Compound & Space group & Case & Functional & Formation energy [eV] \\
\hline
erbium zirconium carbide ErZrC$_{2}$ & R-3m, rhombohedral & neutral C monovacancy, under carbon-rich conditions & ML-r2SCAN & -0.28 \\
Sr4LaSbSe4 & I4/mmm & neutral Se vacancy, Se-rich & ML-r2SCAN+rVV10 & 5.03 \\
ScHfRuAl & P4mm & neutral Hf vacancy, Hf-rich & ML-r2SCAN+rVV10 & 2.80 \\
Mg3Ru & P63/mmc & neutral Mg vacancy, Mg-rich & ML-r2SCAN & 1.23 \\
RbPuGeTe$_{3}$ & P2$_{1}$/m, monoclinic & neutral Te monovacancy, under tellurium-rich conditions & ML-r2SCAN+rVV10 & 2.13 \\
P$_{4}$N$_{3}$Cl$_{11}$ & R3, rhombohedral & neutral P monovacancy, under phosphorus-rich conditions & ML-r2SCAN+rVV10 & 4.07 \\
Ba2B2SbN & C222 & neutral N vacancy, N-rich & ML-r2SCAN & 4.86 \\
La7Zr3N4 & Cmcm & neutral N vacancy, N-rich & ML-r2SCAN & 3.77 \\
yttrium manganese nitride Y$_{4}$MnN$_{5}$ & Pmmm, orthorhombic & neutral N monovacancy, under nitrogen-rich conditions & ML-r2SCAN & 1.23 \\
Sc5O4N2 & Cmcm & neutral N vacancy, N-rich & ML-r2SCAN & 4.67 \\
SrNbV2O8 & P-3m1 & neutral Sr vacancy, Sr-rich & ML-r2SCAN+U & 4.37 \\
Cd$_{2}$LaAgAsBr$_{5}$ & P-3m1, trigonal & neutral Br monovacancy, under bromine-rich conditions & ML-r2SCAN+rVV10 & 3.05 \\
scandium indium oxide ScIn$_{3}$O$_{6}$ & P2$_{1}$/m, monoclinic & neutral O monovacancy, under oxygen-rich conditions & ML-r2SCAN & 3.98 \\
iron niobium oxide FeNbO$_{4}$ & Cmcm, orthorhombic & neutral O monovacancy, under oxygen-rich conditions & ML-r2SCAN+U & 4.49 \\
GdV3O9 & P21/m & neutral O vacancy, O-rich & ML-r2SCAN & 3.25 \\
potassium lithium copper sulfide K$_{4}$Li$_{3}$CuS$_{8}$ & P6$_{3}$mc, hexagonal & neutral Cu monovacancy, under copper-rich conditions & ML-r2SCAN & 1.27 \\
Ca-Pt-Pd compound CaPtPd$_{2}$ & Pnma, orthorhombic & neutral Ca monovacancy, under calcium-rich conditions & ML-r2SCAN & 4.09 \\
cesium palladium rhodium fluoride CsPdRhF$_{6}$ & Imma, orthorhombic & neutral Rh monovacancy, under rhodium-rich conditions & ML-r2SCAN & 2.79 \\
Zr$_{2}$GeC & P6$_{3}$/mmc, hexagonal & neutral C monovacancy, under carbon-rich conditions & ML-r2SCAN & 3.24 \\
Fe$_{8}$O$_{9}$(OH)$_{6}$ & C2, monoclinic & neutral O monovacancy, under oxygen-rich conditions & ML-r2SCAN & 2.58 \\
K6NiSn2Hg2Se4 & R-3m & neutral Se vacancy, Se-rich & ML-r2SCAN+rVV10 & 3.97 \\
BiAsSe$_{3}$ & C2/m, monoclinic & neutral Se monovacancy, under selenium-rich conditions & ML-r2SCAN & 1.17 \\
strontium iron arsenide Sr$_{3}$Fe$_{4}$As$_{4}$ & Pmmm, orthorhombic & neutral Sr monovacancy, under strontium-rich conditions & ML-r2SCAN & 2.63 \\
TiTa3S6 & P6322 & neutral S vacancy, S-rich & ML-r2SCAN & 4.24 \\
AsSn3S6 & P-31c & neutral As vacancy, As-rich & ML-r2SCAN & 0.46 \\
C10H12N2O3S & P-1 & neutral C vacancy, C-rich & ML-r2SCAN & 0.29 \\
cerium telluride CeTe$_{3}$ & P2$_{1}$/m, monoclinic & neutral Te monovacancy, under tellurium-rich conditions & ML-r2SCAN+rVV10 & 0.53 \\
zinc gallium sulfide ZnGaS & Pnma, orthorhombic & neutral Ga monovacancy, under gallium-rich conditions & ML-r2SCAN & 0.31 \\
BaSrCa$_{2}$Mg$_{2}$S$_{6}$ & P2$_{1}$, monoclinic & neutral S monovacancy, under sulfur-rich conditions & ML-r2SCAN+rVV10 & 4.88 \\
MoCr2Ni9 & P4/mmm & neutral Mo vacancy, Mo-rich & ML-r2SCAN & 1.03 \\
La8Al3 & P-1 & neutral Al vacancy, Al-rich & ML-r2SCAN & 1.76 \\
Sr$_{5}$Sb$_{2}$O$_{2}$ & P4/mmm, tetragonal & neutral O monovacancy, under oxygen-rich conditions & ML-r2SCAN+rVV10 & 6.63 \\